# Machine-learning estimates for materials that may not exist

[ML-r2SCAN meta-GGA] EuF2 [Pnma]: clamped-ion permittivity ε∞ computed with the r2SCAN functional = 3.07
[ML-r2SCAN meta-GGA] SrSi(PO₄)₂ [R-3m]: high-frequency dielectric constant = 2.74
[ML-r2SCAN+U and PBEsol+U] Ti2GePbO8 [P2/m]: high-frequency dielectric constant = 6.83
[ML-HSE06, on the structure from r2SCAN+rVV10] Ca₃HfZrS₇ [P1]: high-frequency dielectric constant (HSE06) = 6.02
[ML-HSE06 hybrid DFT] Nd₄Si₃S₁₂ [P-4]: high-frequency dielectric constant = 5.81
[ML-r2SCANh] SrTi₂O₅ [Pnma]: high-frequency dielectric constant = 3.99
[ML-r2SCAN meta-GGA] Cs₅Li₅AlCrO₈ [Pbca]: high-frequency dielectric constant = 3.30
[ML-r2SCAN meta-GGA] zinc metasilicate (ZnSiO₃) [C2/c]: clamped-ion permittivity ε∞ computed with the r2SCAN functional = 3.03
[ML-HSE06, on the structure from r2SCAN+U] MnS3O9 [Cc]: high-frequency dielectric constant (HSE06) = 2.47
[ML-r2SCAN meta-GGA] Cd₃Al₂Se₆ [R3]: clamped-ion permittivity ε∞ computed with the r2SCAN functional = 5.70
[ML-HSE06 hybrid DFT] RbSn₂N₇O₆ [P-1]: high-frequency dielectric constant = 2.90
[ML-r2SCAN meta-GGA] Pb₂(SeO₄)F₂ [C2/c]: high-frequency dielectric constant = 3.73